Output of a DFT surrogate for materials that may not exist (not simulated directly).

ML-r2SCAN+rVV10 run on Ho₂BiO₂ (space group P-3m1, no. 164) (remark: 4f moments left out) finished: net spin moment = 0.000 Bohr magnetons per atom
ML-DFT (r2SCAN) run on Co₆AlSi (space group Fm-3m, no. 225) finished: maximum atomic magnetic moment μ_max = 1.82 μB